# Output of a DFT surrogate for possibly hypothetical materials (not simulated directly)

Within ML-r²SCAN, the (011) surface of ErIrGa3 [Pnma] is found to have a work function Φ of 3.79 eV.

Neutral V_O in InGeO₃ [P3̄1m] (μ_O at the O-rich limit) was studied in ML-r2SCAN+rVV10, where its defect formation enthalpy ΔH_f equals 4.07 eV.